{"compound": "Rb3CaGe2Cl9", "space_group": "P-3m1", "method": "ML-r2SCAN+rVV10", "mean electron mass [electron masses]": 0.57}
{"compound": "Cd₇CuSi₂Se₁₂", "space_group": "P1̄", "method": "ML-r2SCAN+rVV10", "mean electron mass [electron masses]": 3.6}
{"compound": "CsGeI2Br", "space_group": "I41/amd", "method": "ML-r2SCAN+rVV10", "mean electron mass [electron masses]": 0.168}
{"compound": "Mg₅P₂Te₂", "space_group": "Pbam", "method": "ML-r2SCAN+rVV10", "mean electron mass [electron masses]": 0.36}
{"compound": "Mg₃Cu₃Te₂O₁₂", "space_group": "P2₁/c", "method": "ML-r2SCAN", "mean electron mass [electron masses]": 13.4}
{"compound": "Ge5H6Cl2N2", "space_group": "Cmce", "method": "ML-r2SCAN+rVV10", "mean electron mass [electron masses]": 0.78}
{"compound": "MgRhF₅", "space_group": "C2/c", "method": "ML-r2SCAN", "mean electron mass [electron masses]": 2.13}
{"compound": "potassium lutetium double phosphate", "space_group": "P3̄", "method": "ML-r2SCAN", "mean electron mass [electron masses]": 0.51}